Estimates, from a fitted model

For each compound: ML-estimated Knoop hardness [GPa]; ML-estimated atomic volume [Å³]; ML-estimated room-temperature thermal conductivity [W m⁻¹ K⁻¹]
MnAlPt2: 4.2 14.54 39.9
tetragonal CuNiS2 (I-42d, no. 122): 2.1 16.37 7.3
Cs4TbBr7: 0.41 42.5 0.446
Mn2Fe5P4H2O18: 5.2 11.06 2.14
YAu5Ge2: 2.7 18.28 11.7
P212121 Cu1.1Pt0.83Pd0.1316As0.0084Bi0.97S2.96: 1.5 20.3 1.14
Co8Rh: 1.8 11.47 102
CoSeRh: 2.9 14.45 4.33
Hf11Ge19: 5.4 17.86 9.4
P6/mmm Ti0.8Zr0.2B2: 25 8.90 97
Si0.046Ge0.945Sn0.0023P0.0067: 6.4 22.6 10.5
ScPtAs: 5.7 17.62 4.13
Hf0.98Mn0.02: 2.0 22.2 20.4
CaMg(GeO3)2: 7.2 11.73 5.4
V0.8Ta0.2: 4.3 14.66 15.1
YNb3Se9: 2.9 22.8 1.29
La0.9Ca0.1Au0.97Sb2: 2.4 25.7 10.6
trigonal YbZn2Bi2 (P-3m1, no. 164): 1.7 27.3 1.92
ZrTeSe: 1.4 27.2 3.28
TaB2C2: 19 8.40 51
hexagonal Fe2.01Cr0.0075Mn0.0225Mo2.98O8 (P6_3mc, no. 186): 6.2 11.13 4.70
cubic Fe3.74Au0.26 (Pm-3m, no. 221): 3.5 12.39 45.9
NdMn2Ge2: 4.7 18.28 4.14
Er2MgSi2: 6.5 20.9 17.0